# Learned estimates of DFT results for real and hypothetical materials

compound & space group & functional & electron effective mass [electron masses] \\
\hline
PH$_{10}$WC$_{2}$S$_{4}$N & P2$_{1}$2$_{1}$2$_{1}$ & ML-r2SCAN+rVV10 & 5 \\
NaLiSc2Se4 & P2/m & ML-r2SCAN+rVV10 & 0.6 \\
C$_{20}$H$_{32}$Se$_{9}$Tl$_{3}$P$_{4}$ & P1 & ML-r2SCAN+rVV10 & 2.0 \\
TiCrYO$_{5}$ & Pbam & ML-r²SCAN & 2.7 \\
Mn3NbFePb2O12 & P1 & ML-r2SCAN+U & 1.5 \\
Tl3Ga2TcI10 & C2/c & ML-r2SCAN+rVV10 & 3 \\
GaCuAgF$_{6}$ & C2/c & ML-r2SCAN+U & 27 \\
CdRaRbIO$_{6}$ & P1 & ML-r²SCAN & 0.3 \\
HgTe$_{2}$O$_{5}$ & Pbcn & ML-r²SCAN & 0.9 \\
BeNa$_{2}$SiO$_{4}$ & Pca2$_{1}$ & ML-r²SCAN & 0.5 \\
Sn$_{2}$Sr$_{3}$O$_{7}$ & Cmcm & ML-HSE06 with spin-orbit coupling where it matters, over all directions & 0.4 \\
Rb3La2AuS6 & C2/m & ML-r²SCAN & 1.5 \\
Si28H24HgN2O2S2 & P-1 & ML-r2SCAN+rVV10 & 1.8 \\
MnCa$_{5}$Se$_{6}$ & C2/m & ML-r2SCAN+rVV10 & 0.5 \\
MgY$_{4}$S$_{7}$ & Cm & ML-r²SCAN & 0.6 \\
RbNaAgCl3 & P21/m & ML-r2SCAN+rVV10 & 0.5 \\
Mo$_{4}$ZrZn$_{2}$N$_{8}$ & P2/c & ML-r²SCAN & 0.8 \\
PdGeSbO$_{6}$ & C2/c & ML-r²SCAN & 1.2 \\
LiNdS$_{2}$O$_{8}$ & P$\bar{1}$ & ML-r²SCAN & 4 \\
Hf$_{5}$SrCa$_{4}$O$_{15}$ & R$\bar{3}$m & ML-r²SCAN & 0.8 \\
Mo$_{2}$MgO$_{4}$ & Fd$\bar{3}$m & ML-r²SCAN & 0.7 \\
Fr3CrIn16CuSe3S24 & P21/m & ML-r²SCAN & 0.6 \\
RaZnH$_{19}$C$_{12}$BrO$_{2}$ & Pc & ML-r2SCAN+rVV10 & 2.1 \\
SbP$_{2}$O$_{6}$F & C2/c & ML-r²SCAN & 1.9 \\